Estimates, from a fitted model

For each compound: ML-estimated thermal conductivity [W/(m K)]; ML-estimated mean atomic volume [Å³]; ML-estimated bulk modulus [GPa]; ML-estimated T_m [kelvins]
Mg0.6Ca0.4SiN2Yb0.02O0.03 (No. 33) 8 11.40 161 2011
Ba0.999Pr0.001F2.001 6.6 19.87 57 1637
MgNa2GeS4 (No. 23) 1.4 21.4 32.4 1128
pyrochlore Sm2Hf2O7 1.9 13.51 175 2614
LiY0.69Lu0.31F4 4.3 11.82 84 1122
NaTm(MoO4)2 2.7 13.07 88 1376
GdTeClO4 2.8 17.23 62 1396
Cd2Ge0.09Si0.91 3.7 22.0 64 824
Yb2Si1.2Ge0.8O7 (C2/m) 4.2 12.12 154 2085
MgZn2Sb2 2.0 24.0 48.4 1052
Cu3NbS3.94Se0.06 3.8 20.4 43.1 1418
Ba2Cu0.25Pd0.75O3 (No. 71) 1.9 17.31 94 1800
EuCo0.7Ni1.3As2 11 17.22 58 1419
BeAl1.99Cr0.01O4 31 8.13 246 2232
Al1.94Ca2.958Fe0.099Si2.5Mn0.003Ge0.5O12 6.0 10.46 169 1876
TmSbPt 3.0 22.7 128 2011